Estimates for ideal, clean interfaces

When the cubic Mo3Si (110)/cubic Ca (111) interface is calculated with surrogate r²SCAN+rVV10, the work of separation per unit area is 2.45 J/m^2.
We ran surrogate r²SCAN+rVV10 on the bcc Mo (110)/tetragonal NbP (001) interface and found that its work of separation per unit area is 4.7 J/m^2.
When the CsCl-type NdHg (110)/C15 LuIr2 (110) interface is calculated with surrogate r²SCAN+rVV10, the work of separation per unit area is 3.12 J/m^2.
We ran surrogate r²SCAN+rVV10 on Tl (0001) deposited on ZnF2 (100) (remark: this method has passed no lab check, and failed one on pairs that react) and found that its interface separation energy is 0.42 J/m^2.
When the TiSi2 (001) [Fddd]/rhombohedral PdCoO2 (01-15) interface is calculated with surrogate r²SCAN+rVV10, the work of separation per unit area is 3.57 J/m^2.
We ran surrogate r²SCAN+rVV10 on the hcp Tl (10-10)/columbite CaNb2O6 (100) interface (remark: this method failed a lab check: work of separation) and found that its work of separation per unit area is 0.71 J/m^2.
We ran surrogate r²SCAN+rVV10 on the cubic CoSi (100)/cubic ScN (100) interface (remark: this method failed a lab check: work of separation) and found that its work of separation per unit area is 2.49 J/m^2.
We ran surrogate r²SCAN+rVV10 on the antifluorite Rh2P (111)/tetragonal CuAlSe2 (101) interface (remark: this method failed a lab check: work of separation) and found that its work of separation per unit area is 1.19 J/m^2.
We ran surrogate r²SCAN+rVV10 on Pbcn V2C(110) on R-3m PdCoO2(0001) and found that its work of separation per unit area is 5.73 J/m^2.
When I4/mcm TlSe(211) on Cmcm KCuO2(010) is calculated with surrogate r²SCAN+rVV10, the work of separation per unit area is 0.46 J/m^2.
We ran surrogate r²SCAN+rVV10 on the fcc Ag (100)/cubic LaSb (100) interface and found that its work of separation per unit area is 1.36 J/m^2.
We ran surrogate r²SCAN+rVV10 on the tetragonal YB4 (100)/trigonal TiSe2 (0001) interface and found that its work of separation per unit area is 1.28 J/m^2.
When W (110) deposited on MoSi2 (001) is calculated with surrogate r²SCAN+rVV10 (remark: this method has passed no lab check, and failed one on pairs that react), the interface separation energy is 4.83 J/m^2.
When Sn(100) on InTaO4(010) (wolframite structure) is calculated with surrogate r²SCAN+rVV10 (remark: this method failed a lab check: a work of adhesion's change between two substrates), the interface separation energy is 0.82 J/m^2.
When Fd-3m LuRh2(100) on R-3m SrSn2As2(0001) is calculated with surrogate r²SCAN+rVV10, the work of separation per unit area is 2.32 J/m^2.
We ran surrogate r²SCAN+rVV10 on the trigonal Ta2C (01-11)/α-Po (100) interface and found that its work of separation per unit area is 1.64 J/m^2.